amorphous Si42Nb36La13Sr9 oxide was studied in ML-r2SCAN with HSE06's shift (remark: a learned potential made the glass; this method failed a lab check), where its refractive index n at λ = 633 nm equals 1.833.
amorphous P<sub>2</sub>O<sub>5</sub>/Ga<sub>2</sub>O<sub>3</sub>-doped Nb<sub>2</sub>O<sub>5</sub> (9 mol% P<sub>2</sub>O<sub>5</sub> and 8 mol% Ga<sub>2</sub>O<sub>3</sub>) was studied in ML-r2SCAN with HSE06's shift (remark: a learned potential made the glass; this method failed a lab check), where its refractive index n at λ = 633 nm equals 2.045.